# Estimates from a network trained on simulations for known or invented materials (not simulated directly)

When a Nb$_3$Au$_2$/aluminum nitride (000$\bar{1}$) Schottky junction is calculated with ML-r2SCAN with HSE06 band edges (remark: this method failed a lab check), the n-type barrier height is 2.29 eV. We ran ML-r2SCAN with HSE06 band edges on a titanium carbide/silicon(111) Schottky junction (remark: this method failed a lab check) and found that its n-type barrier height is 0.34 eV. When a ScNi/cadmium selenide (000$\bar{1}$) Schottky junction is calculated with ML-r2SCAN with HSE06 band edges (remark: this method failed a lab check), the n-type barrier height is -0.12 eV. When RhPb on Ge(111) is calculated with ML-r2SCAN with HSE06 band edges (remark: this method failed a lab check), the n-type barrier height is 0.66 eV. We ran ML-r2SCAN with HSE06 band edges on TaRh3 on GaN(0001) (remark: this method failed a lab check) and found that its n-type barrier height is 1.61 eV. We ran ML-r2SCAN with HSE06 band edges on a dicobalt silicide/boron phosphide (110) Schottky junction (remark: this method failed a lab check) and found that its n-type barrier height is 1.31 eV. We ran ML-r2SCAN with HSE06 band edges on a Ni$_3$Ge/beryllium telluride (001) Schottky junction (remark: this method failed a lab check) and found that its n-type barrier height is 1.94 eV. We ran ML-r2SCAN with HSE06 band edges on an yttrium dihydride/zinc oxide (0001) Schottky junction (remark: this method failed a lab check) and found that its n-type barrier height is -0.39 eV. When a palladium silicide/SiGe(001) Schottky junction is calculated with ML-r2SCAN with HSE06 band edges (remark: this method failed a lab check), the n-type barrier height is 0.76 eV. We ran ML-r2SCAN with HSE06 band edges on a manganese monosilicide/aluminum nitride (10$\bar{1}$0) Schottky junction (remark: this method failed a lab check) and found that its n-type barrier height is 2.51 eV. We ran ML-r2SCAN with HSE06 band edges on V3Sb on InP(001) (remark: this method failed a lab check) and found that its n-type barrier height is 0.39 eV. We ran ML-r2SCAN with HSE06 band edges on CoAl on AlGaN2(000-1) (remark: this method failed a lab check) and found that its n-type barrier height is 1.18 eV. When Ni3Sn4 on BAs(001) is calculated with ML-r2SCAN with HSE06 band edges (remark: this method failed a lab check), the n-type barrier height is 1.40 eV. When V3Ir on InP(110) is calculated with ML-r2SCAN with HSE06 band edges (remark: this method failed a lab check), the n-type barrier height is 0.35 eV. When ScIr on Si(110) is calculated with ML-r2SCAN with HSE06 band edges (remark: this method failed a lab check), the n-type barrier height is 0.33 eV. We ran ML-r2SCAN with HSE06 band edges on TiSb on Si(110) (remark: this method failed a lab check) and found that its n-type barrier height is 0.34 eV. When RhGa on 6H-SiC(000-1) is calculated with ML-r2SCAN with HSE06 band edges (remark: this method failed a lab check), the n-type barrier height is 1.25 eV. When RhGa on InAs(001) is calculated with ML-r2SCAN with HSE06 band edges (remark: this method failed a lab check), the n-type barrier height is -0.33 eV. When a Zr$_5$Si$_3$/c-BN(110) Schottky junction is calculated with ML-r2SCAN with HSE06 band edges (remark: this method failed a lab check), the n-type barrier height is 2.92 eV. We ran ML-r2SCAN with HSE06 band edges on a lithium/zinc oxide (000$\bar{1}$) Schottky junction (remark: this method failed a lab check) and found that its n-type barrier height is -0.33 eV. We ran ML-r2SCAN with HSE06 band edges on VIr on Si(001), with segregated Ga (remark: this method failed a lab check) and found that its n-type barrier height is 0.61 eV. We ran ML-r2SCAN with HSE06 band edges on a rhenium diboride/β-Ga$_2$O$_3$(100) Schottky junction (remark: this method failed a lab check) and found that its n-type barrier height is 0.17 eV. We ran ML-r2SCAN with HSE06 band edges on a zirconium monogermanide/β-Ga$_2$O$_3$($\bar{2}$01) Schottky junction (remark: this method failed a lab check) and found that its n-type barrier height is -0.16 eV. When a dinickel boride/aluminum arsenide (001) Schottky junction is calculated with ML-r2SCAN with HSE06 band edges (remark: this method failed a lab check), the n-type barrier height is 0.95 eV.